Estimates from a network trained on simulations for real and hypothetical materials.

Q: What does ML-HSE06 + SOC give for In0.125Al0.875P/Al0.375Ga0.625As0.1875P0.8125 on AlAs0.3125P0.6875(001) (remark: this method failed a lab check)?
A: The valence band discontinuity ΔE_v (positive if higher in the first layer) is -0.41 eV.

Q: What does ML-HSE06 + SOC give for the interface of AlP with AlP0.1875As0.8125, coherently strained to (001)-oriented GaAs (remark: this method failed a lab check)?
A: The valence band discontinuity ΔE_v (positive if higher in the first layer) is -0.28 eV.

Q: What does ML-HSE06 + SOC give for In0.1875Ga0.8125As0.8125Sb0.1875/InAs0.375P0.625 on InP(001) (remark: this method failed a lab check)?
A: The valence band discontinuity ΔE_v (positive if higher in the first layer) is 0.42 eV.

Task: estimate the ML-HSE06 + SOC result for the interface of Al0.3125In0.6875P with AlSb0.25As0.75, coherently strained to (001)-oriented Si0.25Ge0.75 (remark: this method failed a lab check).
Answer: valence band discontinuity ΔE_v (positive if higher in the first layer) -0.52 eV

Q: What does ML-HSE06 + SOC give for the interface of In0.25Al0.375Ga0.375As with In0.8125Al0.125Ga0.0625As, coherently strained to (001)-oriented InP (remark: this method failed a lab check)?
A: The valence band discontinuity ΔE_v (positive if higher in the first layer) is -0.13 eV.

Q: What does ML-HSE06 + SOC give for the interface of Zn0.5Hg0.5S with In0.1875Ga0.8125As0.625P0.375, coherently strained to (001)-oriented GaAs (remark: this method failed a lab check)?
A: The valence band discontinuity ΔE_v (positive if higher in the first layer) is -0.84 eV.

Q: What does ML-HSE06 + SOC give for the interface of InSb0.1875As0.8125 with In0.3125Al0.5625Ga0.125Sb, coherently strained to (001)-oriented InAs (remark: this method failed a lab check)?
A: The valence band discontinuity ΔE_v (positive if higher in the first layer) is -0.28 eV.

Task: estimate the ML-HSE06 + SOC result for Hg0.625Zn0.3125Mg0.0625Te/CdTe on CdTe(110) (remark: this method failed a lab check).
Answer: valence band discontinuity ΔE_v (positive if higher in the first layer) 0.32 eV

Q: What does ML-HSE06 + SOC give for Zn0.1875Cd0.8125Se/In0.6875Al0.3125As on In0.6875Al0.3125As(001) (remark: this method failed a lab check)?
A: The valence band discontinuity ΔE_v (positive if higher in the first layer) is -0.66 eV.

Task: estimate the ML-HSE06 + SOC result for the interface of ZnTe with Al0.625Ga0.375As0.4375Sb0.5625, coherently strained to (001)-oriented GaSb (remark: this method failed a lab check).
Answer: valence band discontinuity ΔE_v (positive if higher in the first layer) -0.35 eV

Q: What does ML-HSE06 + SOC give for the interface of AlP with Ga0.75Al0.25P, coherently strained to (001)-oriented Al0.0625Ga0.9375P (remark: this method failed a lab check)?
A: The valence band discontinuity ΔE_v (positive if higher in the first layer) is -0.45 eV.

Task: estimate the ML-HSE06 + SOC result for the interface of Al0.125In0.875As with In0.8125Ga0.1875As0.8125Sb0.1875, coherently strained to (001)-oriented GaAs0.25Sb0.75 (remark: this method failed a lab check).
Answer: valence band discontinuity ΔE_v (positive if higher in the first layer) -0.29 eV

Task: estimate the ML-HSE06 + SOC result for In0.875Ga0.125As/Al0.75Ga0.25Sb on In0.625Al0.375As(001) (remark: this method failed a lab check).
Answer: valence band discontinuity ΔE_v (positive if higher in the first layer) -0.44 eV

Task: estimate the ML-HSE06 + SOC result for the interface of Cd0.4375Zn0.5625Se with Zn0.6875Cd0.3125S0.3125Se0.6875, coherently strained to (001)-oriented InAs (remark: this method failed a lab check).
Answer: valence band discontinuity ΔE_v (positive if higher in the first layer) 0.00 eV

Task: estimate the ML-HSE06 + SOC result for GaAs/In0.0625Ga0.9375As on Ge(001) (remark: this method failed a lab check).
Answer: valence band discontinuity ΔE_v (positive if higher in the first layer) -0.01 eV

Task: estimate the ML-HSE06 + SOC result for In0.25Ga0.75Sb/In0.125Al0.875As0.4375Sb0.5625 on InP(001) (remark: this method failed a lab check).
Answer: valence band discontinuity ΔE_v (positive if higher in the first layer) 0.86 eV

Task: estimate the ML-HSE06 + SOC result for the interface of Ge with AlP0.125As0.875, coherently strained to (001)-oriented Si (remark: this method failed a lab check).
Answer: valence band discontinuity ΔE_v (positive if higher in the first layer) 1.32 eV

Q: What does ML-HSE06 + SOC give for Si0.03125Ge0.96875/Si0.46875Ge0.53125 on Si0.25Ge0.75(001) (remark: this method failed a lab check)?
A: The valence band discontinuity ΔE_v (positive if higher in the first layer) is 0.36 eV.

Task: estimate the ML-HSE06 + SOC result for the interface of GaP0.75As0.25 with In0.1875Ga0.8125As0.5625P0.4375, coherently strained to (110)-oriented Ge (remark: this method failed a lab check).
Answer: valence band discontinuity ΔE_v (positive if higher in the first layer) -0.08 eV

Task: estimate the ML-HSE06 + SOC result for GaAs0.75Sb0.25/AlAs on GaAs(110) (remark: this method failed a lab check).
Answer: valence band discontinuity ΔE_v (positive if higher in the first layer) 1.00 eV

Q: What does ML-HSE06 + SOC give for In0.75Al0.25P/In0.1875Al0.8125As0.625Sb0.375 on GaAs(001) (remark: this method failed a lab check)?
A: The valence band discontinuity ΔE_v (positive if higher in the first layer) is -0.82 eV.

Q: What does ML-HSE06 + SOC give for the interface of AlP with Ga0.75In0.25Sb, coherently strained to (110)-oriented GaAs (remark: this method failed a lab check)?
A: The valence band discontinuity ΔE_v (positive if higher in the first layer) is -2.14 eV.

Q: What does ML-HSE06 + SOC give for the interface of In0.1875Al0.75Ga0.0625As with ZnS, coherently strained to (001)-oriented InP (remark: this method failed a lab check)?
A: The valence band discontinuity ΔE_v (positive if higher in the first layer) is 0.80 eV.

Q: What does ML-HSE06 + SOC give for the interface of Ga0.6875In0.3125Sb with In0.4375Al0.4375Ga0.125Sb, coherently strained to (110)-oriented InAs (remark: this method failed a lab check)?
A: The valence band discontinuity ΔE_v (positive if higher in the first layer) is 0.15 eV.